# Approximate values from a learned model for real and hypothetical materials (not simulated directly)

According to ML-r2SCAN, Nb2SrRbO6F (Imma) has a shear modulus of 45.3 GPa. According to ML-r²SCAN+rVV10, ZrCr2ZnSe6 (C2) has a shear modulus of 30.6 GPa.